At the ML-r²SCAN level, AgY6Mg22 [R3m] shows a modulus of rigidity of 23.2 GPa.
According to ML-r²SCAN, Ti3Ge3Ir4Au2 [P3] has a modulus of rigidity of 62 GPa.
According to ML-r2SCAN+rVV10 with HSE06 band edges, SrGa4O7(001) [C2/c] covered by SrMoO4(001) [I41/a] has a valence band step from SrGa4O7 to SrMoO4 of -0.93 eV.
According to an ML model of a learned potential, amorphous 46.5TiO2·45.4SiO2·8.1Ta2O5 has a density ρ of 3.65 g cm⁻³.
According to ML-r2SCAN with HSE06 band edges, a Co dopant on a Ga site in GaAlAs2 [P-4m2] (remark: further charges may be stable) has a (−1/0) level relative to the valence band maximum of 0.32 eV.
According to ML-RPBE, a (211)-oriented surface of FeZn6 [Pm-3m] has a DFT (RPBE) adsorption energy for N* of 0.36 eV.
According to ML-G0W0 with spin-orbit coupling, Mg3Mn2In12CoS24 [C2221] has an estimated band gap Eg of 1.96 eV.
According to ML-r2SCAN+rVV10 with HSE06 band edges, the 1L-α-In2Se3 (octahedral In down)/Ta2Se interface (remark: this method failed a lab check) has an Ec − EF at the interface of -0.44 eV.